Rough figures, taken from calculations and perturbed at random

SrTiO3 (I4/mcm), Ru migration by the interstitial mechanism, tetragonal, charge +4, unpaired electrons: 2 by approximate HSE06 (remark: The search reached its limit of time before it had tried every likely hop, so a lower path is likelier than usual; The test that the top is a first-order saddle didn't settle) → activation energy for migration (in all three dimensions) 0.47 eV